Machine-learning estimates for known or invented materials (not simulated directly):

crystal & space group & case & functional & remark & result \\
\hline
U2TiC2 & Pm & - & ML-GGA-PBEsol & - & predicted band gap 0.0 eV \\
Zr & P6/mmm & dilute Pt solute & ML-r²SCAN & - & heat of solution from its element -1.4 eV \\
triclinic Li₄P₄O₈C₄H₄·4H₂O & P1̄, #2 & - & ML-r²SCAN & - & electronic permittivity 2.4 \\
Ru(As) alloy at 500 K & - & - & ML-r²SCAN & - & free energy of segregation to grain boundaries -1.0 eV \\
cubic TbHoPb₂O₇ & Fd3̄m, #227 & - & ML-r²SCAN & - & electronic permittivity by r2SCAN 5.0 \\
monoclinic Sr₂MnZrAs₄ & P2/m, #10 & - & ML-r²SCAN & - & plasma frequency 2.4 eV \\
orthorhombic Sr₂NpO₃N & Pnma, #62 & V_Sr defect, in the growth regime where the defect forms most readily & ML-r2SCAN with HSE06 band edges & further charges may be stable & formation energy with Fermi level in mid gap 2.1 eV \\
Cu6AuSi2 & C2/m & - & ML-r²SCAN & - & bulk modulus 153 GPa \\
Sr2Y2O5 & Ima2 & - & ML-r2SCAN+U, with HSE06's ε∞ & - & static dielectric constant 14 \\
Sc6P2Te3Se & C2/m & - & ML-r²SCAN & - & plasma frequency 2.8 eV \\
BiBO3 & P21/c & - & ML-PBE0 & - & predicted band gap 5.2 eV \\
HfZn₂/Si(111) interface & - & - & ML-r2SCAN with HSE06 band edges & this method failed a lab check & electron barrier 0.4 eV \\
orthorhombic Ca₂GaVN₄ & Pmn2₁, #31 & - & ML-r²SCAN & - & electronic permittivity 5.9 \\
As₃₆Se₄₄Te₂₀ glass & - & - & ML-r2SCAN+rVV10 & a learned potential made the glass & formation energy 0.0 eV/atom \\
1L arsenene/Bi(011̄2) interface & - & - & ML-r2SCAN+rVV10 & - & unrelaxed work of separation 0.3 J/m² \\
Mg2CdZnSe4 & I-42m & - & ML-HSE & - & formation energy -1.1 eV per atom \\
hexagonal TbTi₉Te₉As₄ & P6₃/m, #176 & - & ML-r²SCAN & - & formation energy -1.0 eV per atom \\
tetragonal NaBaGaWO₆(110) & P4/nmm, #129 & - & ML-r²SCAN & - & ionization potential 6.2 eV \\
Pb3Bi2Sn & Cmcm & - & ML-r²SCAN & - & predicted band gap 0.0 eV \\
tetragonal Hf₄BN₂ & P4̄, #81 & - & ML-r2SCAN, quasi-harmonic to first order & - & mean linear thermal expansion at 300 K by r2SCAN 6 10⁻⁶/K \\
orthorhombic Cs₂YSbTe₄ & Fdd2, #43 & - & ML-r2SCAN+rVV10 & - & mean electron effective mass 0.4 electron masses \\
junction between CdSeTe (Te fraction 0.8125) and InSb grown on CdTe(001) & - & - & ML-HSE06 + SOC & this method failed a lab check & hole barrier from the first layer into the second -0.7 eV \\
crystalline Ta3ZrC4 on amorphous HfO2 & - & - & ML-r²SCAN & a learned potential made the glass & unrelaxed work of separation 1.9 J/m² \\
amorphous Al63Si23B14 oxide & - & - & ML-r2SCAN+rVV10 & a learned potential made the glass & Young's modulus 108 GPa \\
YB₂/F-terminated diamond(110) interface & - & - & ML-r2SCAN with HSE06 band edges & this method failed a lab check & electron barrier 1.1 eV \\
52.8Bi₂O₃-37.4SiO₂-9.8B₂O₃ glass (mol%) & - & - & ML-r2SCAN+rVV10 & a learned potential made the glass & Young's modulus 50 GPa \\
As₂₃Pb₁₄Sb₂₂Se₄₁ glass & - & - & ML-r2SCAN+rVV10 & a learned potential made the glass & density 5.7 g/cm³ \\
Pm-3m TiRe(111) on P4/mmm TiAl(001), fit 3 & - & - & ML-r2SCAN+rVV10 & this method failed a lab check & work of separation 5.5 J/m² \\
amorphous Ti74N17H9 at 2.011 g/cm³ & - & - & ML-r2SCAN+rVV10 & a learned potential made the glass & Young's modulus 129 GPa \\
tetragonal TlLaCu₂F₈ & I422, #97 & - & ML-r²SCAN & - & mean electron effective mass 15 electron masses \\
YNa5S4 & Immm & - & ML-r²SCAN & - & mean electron effective mass 0.6 electron masses \\
Bi₃Ir gate electrode on a-HfO₂ & - & - & ML-r²SCAN & a learned potential made the glass & unrelaxed work of separation 0.2 J/m² \\